Compound; Method; Remark; Volumetric mass density [g/cm3]
melt-quenched amorphous Hf₀.₅₅P₀.₄₅O₁.₆₂N₀.₄; ML-r2SCAN+rVV10; a learned potential made the glass; 6.23
amorphous Y54Al24Zr22 oxide; ML-r2SCAN+rVV10; a learned potential made the glass; 4.85
amorphous Al47Ba31La17Si5 oxide; ML-r2SCAN+rVV10; a learned potential made the glass; 4.51
amorphous Pb24Te76; ML-r2SCAN+rVV10; a learned potential made the glass; 6.40
amorphous Ge16Se58Te26; ML-r2SCAN+rVV10; a learned potential made the glass; 4.66
a-Fe₄₀Y₆₀; ML-r²SCAN; a learned potential made the glass; 5.10
amorphous Ga31Ge24Te34Se11; ML-r2SCAN+rVV10; a learned potential made the glass; 5.28
a-Fe₅₀Al₃₈B₁₂; ML-r²SCAN; a learned potential made the glass; 5.35
a-Ni₄₆Al₂₇Cu₁₅P₁₂; ML-r²SCAN; a learned potential made the glass; 6.61
amorphous Al66Fe20Na9Ti5 oxide; ML-r2SCAN+rVV10; a learned potential made the glass; 3.45
melt-quenched amorphous HfO₂-Al₂O₃-SiO₂ (molar ratio 63.3:13:23.7); ML-r2SCAN+rVV10; a learned potential made the glass; 6.72
melt-quenched amorphous HfO₂-In₂O₃-TiO₂ (molar ratio 47.9:19.8:32.3); ML-r2SCAN+rVV10; a learned potential made the glass; 7.29
melt-quenched amorphous Si₀.₆₈Mg₀.₃₂O₁.₅₁N₀.₁₁; ML-r2SCAN+rVV10; a learned potential made the glass; 2.61
amorphous N45Al32Y23 oxide; ML-r2SCAN+rVV10; a learned potential made the glass; 3.88
melt-quenched amorphous B₂O₃-ZnO-Nb₂O₅ (molar ratio 38:54:8); ML-r2SCAN+rVV10; a learned potential made the glass; 3.73
melt-quenched amorphous Hf₀.₈₇Al₀.₁₃O₁.₃₆N₀.₃₈; ML-r2SCAN+rVV10; a learned potential made the glass; 9.18